# Estimates from a network trained on simulations for materials that may not exist (not calculations)

Formula, Space group, System, Functional, Surface energy [J/m2]
BrCl5Rb2Sb(111) slab, #141, -, ML-r2SCAN meta-GGA, 0.09
Sc5Tc, C2/m, (100) surface, ML-r2SCAN meta-GGA, 1.13
Ca2O9Sr5(211) slab, #136, -, ML-r2SCAN meta-GGA, 0.91
Al3As21Cu6In3S7(102) slab, #26, -, ML-r²SCAN+rVV10, 0.68
Br3Cl2LiZr2(02-21) slab, #147, -, ML-r2SCAN meta-GGA, 0.20
Al23As12P11Si2(010) slab, #8, -, ML-r2SCAN meta-GGA, 0.93
Al2FePd(20-21) slab, #174, -, ML-r2SCAN meta-GGA, 1.67
TmNbO4, C2/c, (11-1) surface, ML-r2SCAN meta-GGA, 1.30
In11Se16(110) slab, #115, -, ML-r²SCAN+rVV10, 0.37
KGdPo2, R-3m, (0001) surface, ML-r²SCAN+rVV10, 0.44
LiO3Pu(013) slab, #62, -, ML-r2SCAN meta-GGA, 0.82
Bi12GeO20(3-1-21) slab, #146, -, ML-r2SCAN meta-GGA, 0.49